Machine-learning estimates, not calculations

monoclinic Ga2O3, Mn substituting for Ga beside a Li_Ga substitution / ML-estimated HSE06 / binding energy in the neutral charge state 1.41 eV
2H-WSe2 [P63/mmc], Ta on W's site next to Ti on W's site / ML-predicted HSE06 / fixed-charge binding energy (q = -2) -0.51 eV